Q: What does ML-r2SCAN+rVV10 give for the (114) La3SbSe2 surface in No. 71?
A: The specific surface energy is 0.75 J/m2.

Task: estimate the ML-r2SCAN+rVV10 with HSE06 band edges result for the rhombohedral CdCl2 (0001)/rhombohedral LiCoO2 (0001) heterojunction, coincidence cell 2.
Answer: valence band lineup (CdCl2 measured from LiCoO2) -3.43 eV

Q: What does ML-r²SCAN give for BaY2TiO6 in P42/n?
A: The me* is 3.0 m_0.

Task: estimate the ML-r2SCAN+rVV10 with HSE06 band edges result for the perovskite CaSnO3 (100)/tetragonal Si3Ge (112) [diamond structure (110)] heterojunction.
Answer: valence band lineup (CaSnO3 measured from Si3Ge) -3.77 eV

Q: What does ML-HSE06 + SOC give for the junction between GaAs0.5Sb0.5 and InAs0.625P0.375, strained to InP (001) (remark: this method failed a lab check)?
A: The valence band lineup (GaAs0.5Sb0.5 measured from InAs0.625P0.375) is 0.42 eV.

Q: What does ML-r²SCAN give for the (11-1) BaSr4MoCN3 surface in No. 9?
A: The adsorption energy E_ads of H at the r2SCAN level is -0.92 eV.

Task: estimate the ML-r2SCAN+rVV10 result for the (100) surface of SnS2 in P42/nmc (from the bulk band edges).
Answer: ionization potential (IP) 6.37 eV

Q: What does ML-r²SCAN give for neutral V(Na) in NaPbBrF2 in No. 99 (Na-rich)?
A: The energy of formation is 4.95 eV.

Task: estimate the ML-r²SCAN result for Mn at infinite dilution in bcc Ta.
Answer: heat of solution ΔH_sol from the pure element 0.27 eV

Q: What does ML-r2SCAN+rVV10 give for the (10-1) surface of AuBi3 in P21/c?
A: The vacuum work function is 4.09 eV.

Q: What does ML-r²SCAN give for CaYbMn4In8Ga2 in No. 164?
A: The plasma frequency is 3.24 eV.

Q: What does ML-r2SCAN+rVV10 give for Fe(110) on Ni2Si(210) (Co2Si structure) (remark: this method failed a lab check)?
A: The separation work is 4.36 J/m2.